Machine-learning estimates, not calculations

Compound & Space group & System & Theory & Result \\
\hline
monoclinic HfO2 & P21/c & interstitial N next to interstitial vanadium (V, which isn't a vacancy) & ML-estimated hybrid DFT (HSE06) & binding energy (positive if they attract) (N_i(-3) + vanadium_i(+1) → N_i–vanadium_i(-2)) 1.56 eV \\
rutile SnO2 & - & tellurium on the oxygen site next to tellurium in place of one oxygen atom & ML-estimated HSE06 & binding energy for all-neutral constituents 0.56 eV \\
β-Ga2O3 & C2/m & Mo on Ga's site next to interstitial N & ML-HSE06 & binding energy (positive if they attract) (Fermi level at mid-gap) 0.67 eV \\
HfZrO4 & Pc & nearest-neighbor pair of Y on the Zr site and Cu in place of one Hf atom, an ordered alloy & ML-estimated HSE06 & stabilization energy of the pair in Cu_Hf(+1) + Y_Zr(0) → Cu_Hf–Y_Zr(+1) 1.01 eV \\